## SrCa7Mg2IrAu6 (space group Pm-3)
ML-r²SCAN results
spin polarization of the current: -2 %

## La2BiNiTe6 (space group P21/c)
ML-r²SCAN+U results
spin polarization of the current: 26 %

## LaMn2C2 (space group Fddd)
ML-r²SCAN results
spin polarization of the current: 2 %

## CrFe14Co14NiW2 (space group R-3m)
ML-r²SCAN results
spin polarization of the current: 50 %

## La2Ni5Ga4 (space group Fmmm)
ML-r²SCAN results
spin polarization of the current: 9 %

## V2Mn3W3 (space group R3m)
ML-r²SCAN results
spin polarization of the current: -7 %

## RhCu2N2 (space group I4/mmm)
ML-r²SCAN results
spin polarization of the current: 7 %

## MgSc6GeRu (space group P21/c)
ML-r²SCAN results
spin polarization of the current: 0 %

## VNiRu2 (space group P4/mmm)
ML-r²SCAN results
spin polarization of the current: -11 %

## La6NiRu (space group P-31c)
ML-r²SCAN results
spin polarization of the current: 1 %

## DyCo3P2 (space group Pmmn)
ML-r²SCAN results
remark: 4f moments left out
spin polarization of the current: 33 %

## CaMn3Ge2 (space group P63/mmc)
ML-r²SCAN results
spin polarization of the current: 24 %